Output of a DFT surrogate for known or invented materials:

- glassy Ta0.78In0.22O2.28: ML-r2SCAN+rVV10 (remark: a learned potential made the glass) Young's modulus 94 GPa
- glassy Si0.16Te0.47S0.37: ML-r2SCAN+rVV10 (remark: a learned potential made the glass) Young's modulus 16 GPa
- amorphous Co51Hf32W17: ML-DFT-r2SCAN (remark: a learned potential made the glass; the modulus is about 15% above a fully relaxed glass's) Young's modulus 136 GPa
- amorphous Si43Ge28Ir19Y10 oxide: ML-r2SCAN+rVV10 (remark: a learned potential made the glass) Young's modulus 65 GPa
- amorphous Ta58Mo37Se5 oxide: ML-r2SCAN+rVV10 (remark: a learned potential made the glass) Young's modulus 66 GPa
- amorphous Ge22As21Se57: ML-r2SCAN+rVV10 (remark: a learned potential made the glass) Young's modulus 17 GPa
- amorphous Fe33Co46B13Al8: ML-DFT-r2SCAN (remark: a learned potential made the glass; the modulus is about 15% above a fully relaxed glass's) Young's modulus 163 GPa
- non-crystalline Ca0.62La0.26Ti0.12: ML-DFT-r2SCAN (remark: a learned potential made the glass; the modulus is about 15% above a fully relaxed glass's) Young's modulus 20 GPa
- amorphous Si70Y30 oxynitride with 20% N: ML-r2SCAN+rVV10 (remark: a learned potential made the glass) Young's modulus 104 GPa
- non-crystalline Fe0.61Ta0.05B0.34: ML-DFT-r2SCAN (remark: a learned potential made the glass; the modulus is about 15% above a fully relaxed glass's) Young's modulus 214 GPa
- amorphous In68Zn18Ca8Sn6 oxide: ML-r2SCAN+rVV10 (remark: a learned potential made the glass) Young's modulus 105 GPa
- glassy hafnium boron oxynitride (B/(Hf+B) = 0.38, N/(N+O) = 0.5): ML-r2SCAN+rVV10 (remark: a learned potential made the glass) Young's modulus 141 GPa
- amorphous C55H22Si17O6 at 2.649 g/cm³: ML-r2SCAN+rVV10 (remark: a learned potential made the glass) Young's modulus 247 GPa
- glassy Ti0.64Nb0.28Te0.08O2.14: ML-r2SCAN+rVV10 (remark: a learned potential made the glass) Young's modulus 97 GPa
- glassy silicon magnesium oxynitride (Mg/(Si+Mg) = 0.23, N/(N+O) = 0.39): ML-r2SCAN+rVV10 (remark: a learned potential made the glass) Young's modulus 139 GPa
- glassy SiH (atomic ratio Si:H = 80:20, density 2.107 g/cm³): ML-r2SCAN+rVV10 (remark: a learned potential made the glass) Young's modulus 88 GPa